Surrogate-model predictions

| Crystal | Symmetry | Case | Theory | Result |
|---|---|---|---|---|
| wurtzite ZnO | - | As_Zn-N_i complex | surrogate HSE06 | binding energy of the complex formed via As_Zn(+1) + N_i(0) → As_Zn–N_i(+1) 1.58 eV |
| monoclinic HfO2 | - | P on the O sublattice as a nearest neighbour of an empty O lattice site | ML-predicted HSE06 | energy lowering upon pairing, P_O(+1) + v_O(+2) → P_O–v_O(+3) 0.88 eV |
| monoclinic Ga2O3 | - | W on the Ga site beside Si in place of one Ga atom | ML-predicted HSE06 | binding energy with the Fermi level at the host's own trapped hole's level -0.83 eV |
| monoclinic ZrO2 | - | interstitial F and the Li-on-Zr substitution on neighbouring sites | surrogate HSE06 | equilibrium binding energy at the host's own trapped hole's level -1.56 eV |
| silicon | - | Bi_Si-Fe_i complex | estimated HSE06 | reaction energy gain for Bi_Si(+1) + Fe_i(0) → Bi_Si–Fe_i(+1) 0.03 eV |
| diamond | - | Te on C's site next to interstitial Li | surrogate HSE06 | defect-pair binding energy for Te_C(0) + Li_i(0) → Te_C–Li_i(0) 2.65 eV |
| α-quartz SiO2 | - | Re_Si-Na_i complex | ML-estimated HSE06 | binding energy (positive if they attract) (between neutral defects) 2.84 eV |
| α-Al2O3 | - | nearest-neighbor pair of a Fe_Al substitution and a Fe_Al substitution | estimated HSE06 | binding energy (positive if they attract) (between neutral defects) 0.29 eV |
| h-BN | P63/mmc | nearest-neighbor pair of Se on the N site and B at a N site | ML-predicted HSE06 | binding energy (attraction positive) for B_N(0) + Se_N(+1) → B_N–Se_N(+1) 0.51 eV |
| wurtzite GaN | - | nearest-neighbour configuration of the Hf_Ga substitutional defect and substitutional Li on the Ga site | ML-predicted HSE06 | binding energy (positive if they attract) (between neutral defects) 3.36 eV |
| 4H-SiC | - | complex of the B-on-C substitution and an extra Li atom between lattice sites at nearest-neighbour separation | ML-estimated HSE06 | E_B (neutral) 3.57 eV |
| InGaZnO4 | P2/m | one Sn atom in place of a host Ga atom immediately neighbouring the In_i defect, an ordered alloy | ML-HSE06 | pair binding energy at total charge +1 -0.35 eV |